| crystal | method | remark | Schottky barrier height for electrons [eV] |
|---|---|---|---|
| dimolybdenum nitride/aluminum antimonide (001) metal-semiconductor junction | ML-r2SCAN with HSE06 band edges | this method failed a lab check | 0.99 |